Surrogate-model predictions

hafnium oxide (HfO2) in Pca21, (Zr_Hf–Fe_Hf) defect complex
functional: ML-HSE
remark: shallow levels aren't counted
transition level ε(0/1+) measured from the VBM: 0.89 eV